- titanium disilicide (010) [Cmcm] deposited on hafnium oxide (111) [P2$_1$/c]: ML-r2SCAN+rVV10 with HSE06 band edges (remark: this method failed a lab check) hole barrier 4.3 eV
- Ru$_4$Si$_3$(010) [Pnma] deposited on molybdenum ditelluride (0001) [P6$_3$/mmc]: ML-r2SCAN+rVV10 with HSE06 band edges (remark: this method failed a lab check) hole barrier 0.8 eV